Estimates, from a fitted model

# ML-estimated second-order elastic constant C12 [gigapascals]
Ir2Rh3 210
RhF 100
TmSc4 39
V5S24 7.6
MgAg4Se3 45
Pd0.12Al0.68Co6.32W0.88 (Pm-3m) 170
ZrCl2.1525Br0.7175 10
Al3P 45
Fe0.6Ir0.4 160
Sr0.25Ca0.75O 57
RuIn2.8Zn0.2 63
GeC 110
Nb0.92Rh0.08 140
Ca0.95Eu0.05Ge2 33
Fe0.0279Al0.9021B2 (P6/mmm) 100
FeCoIr 170